Surrogate-model predictions (not first-principles results):

Formula  Functional  Remark  Work of interfacial separation [J m-2]
P212121 As2O5(100) on P63mc GaN(0001)A  ML-r2SCAN+rVV10  this method failed a lab check  2.8
fcc palladium(100)/rhombohedral KSmS2(10-14)  ML-r2SCAN+rVV10  this method failed a lab check  1.7
tetragonal zinc fluoride (100)/tetragonal calcium titanate (210), coincidence cell 2  ML-r2SCAN+rVV10  this method failed a lab check  1.7
rhombohedral GST124(0001)/cubic scandium monoselenide (100)  ML-r2SCAN+rVV10  this method failed a lab check  0.7
trigonal BaMg2As2(10-11)/trigonal CaMg2As2(0001)  ML-r2SCAN+rVV10  this method failed a lab check  1.0
Fm-3m CaF2(111) on P3121 GeO2(10-11)  ML-r2SCAN+rVV10  this method failed a lab check  1.0
hexagonal magnesium(10-11)/trigonal SrMg2N2(0001)  ML-r2SCAN+rVV10  this method failed a lab check  1.0
tantalum nitride (11-20) (P-6m2)/orthorhombic indium vanadate (010), coincidence cell 2  ML-r2SCAN+rVV10  this method failed a lab check  2.7
cubic hafnium nitride (100)/tetragonal zirconia(001)  ML-r2SCAN+rVV10  this method failed a lab check  2.1
tetragonal titanium trialuminide (101)/tetragonal barium orthoplumbate (112)  ML-r2SCAN+rVV10  this method failed a lab check  3.9
tetragonal barium orthostannate (001)/cubic gallium arsenide (110)  ML-r2SCAN+rVV10  this method failed a lab check  0.5
tetragonal zirconium silicon sulfide (001)/layered lithium niobite (0001)  ML-r2SCAN+rVV10  this method failed a lab check  0.8
B2 HoRh(100)/scheelite calcium tungstate (112), coincidence cell 2  ML-r2SCAN+rVV10  this method failed a lab check  1.7
fcc silver(111)/trigonal germanium dioxide (10-10)  ML-r2SCAN+rVV10  this method failed a lab check  1.7
orthorhombic lead zirconate (001)/cubic calcium sulfide (100)  ML-r2SCAN+rVV10  this method failed a lab check  1.7
orthorhombic zirconium monosilicide (010)/orthorhombic antiperovskite Ba3GeO(010)  ML-r2SCAN+rVV10  this method failed a lab check  1.1